Estimated by a model fitted to DFT

| Compound | Case | Method | Result |
|---|---|---|---|
| ferroelectric orthorhombic HfO₂ | Y_Hf-V_Hf | ML-estimated hybrid DFT (HSE06) | association energy (Y_Hf[−1] + V_Hf[−1] ⇌ (Y_Hf-V_Hf)[−2], energy cost of separating the pair) 0.08 eV |
| 3C-SiC | P_Si-Te_C | ML-predicted hybrid DFT (HSE06) | association energy (P_Si[+1] + Te_C[+2] ⇌ (P_Si-Te_C)[+3], energy cost of separating the pair) -1.16 eV |